* HfSiO$_{4}$ with a CaNb overlayer: ML-DFT (r2SCAN) (remark: a learned potential made the glass; this method failed a lab check) effective work function 3.7 eV
* HgZnTe (12.5% Hg)/HgZnTe (50% Hg) heterojunction, strained to ZnTe (110): ML-HSE06 + SOC (remark: this method failed a lab check) hole barrier from the first layer into the second -0.3 eV
* Al-ended AlB$_{2}$(10$\bar{1}$4)/Pb(001) interface: ML-r2SCAN+rVV10 (remark: this method failed a lab check) work of separation 1.1 J/m²
* K$_{3}$NiMo$_{2}$F$_{12}$ (P$\bar{1}$, no. 2), (010) slab, from the bulk band edges: ML-r2SCAN+U ionization energy 4.8 eV
* Al$_{34}$As$_{12}$Se$_{54}$ glass: ML-r2SCAN with HSE06's shift (remark: a learned potential made the glass; this method failed a lab check) estimated Tauc gap 2.4 eV
* BaSn0.75Zr0.25O3/Ba0.5Pb0.5TiO3 on BiInO3(001): an ML model of a dielectric-dependent hybrid + SOC (remark: this method failed a lab check) hole barrier from the first layer into the second -1.2 eV
* Sr9Mg5Si6PbO28 (P-3), neutral Mg vacancy, Mg-rich: ML-DFT (r2SCAN) formation energy 9.3 eV
* Y4Sc2Sn3Ru3N3 (P4/mmm): ML-DFT (r2SCAN) shear modulus 66 GPa
* Lu$_{7}$AsTe$_{5}$ (Cmcm, no. 63): ML-r2SCAN+rVV10 estimated band gap 0.0 eV
* AgBiTi2O6 (Pmm2): ML-DFT (r2SCAN) estimated band gap 2.2 eV
* Ho2BaGe4O12 (P-1): ML-DFT (r2SCAN) hole mass 8 m_e
* KNbF$_{6}$ (P4$_{2}$/mcm, no. 132), (101) slab: an ML model of the study of adsorption in HSE06+D4 (starting from r2SCAN's structures) adsorption energy of CO by HSE06+D4 -0.2 eV
* Cs3Li2MgPSeS (P21/m), Se vacancy: ML-r2SCAN+rVV10 with HSE06 band edges (remark: further charges may be stable) transition level above valence band (+1/0) 1.6 eV
* Ca$_{2}$ZnZrS$_{5}$ (Cmc2$_{1}$, no. 36): ML-r2SCAN+rVV10 (remark: without LO-TO splitting) highest zone-center phonon 384 cm⁻¹
* Ti$_{4}$AlB$_{4}$ (Immm, no. 71), (001) slab: an ML model of the study of adsorption in HSE06 (starting from r2SCAN's structures) adsorption energy of H2O by HSE06 -1.0 eV
* ZnCdTe (31.25% Zn)/Zn$_{0.1875}$Cd$_{0.5}$Mg$_{0.3125}$Te heterojunction, strained to InAs (001): ML-HSE06 + SOC (remark: this method failed a lab check) hole barrier from the first layer into the second 0.2 eV